These calculated values have been blurred a little, so none is exact

Q: What does approximate HSE06 give for S on O's site next to Si on Hf's site in baddeleyite-type HfO2 (remark: some electrons of S_O–Si_Hf(-2) may be the host's own; some electrons of Si_Hf(-2) may be the host's own; a level of S_O–Si_Hf may be missing)?
A: The binding energy (positive if they attract) (Fermi level at the conduction band's bottom) is 0.93 eV.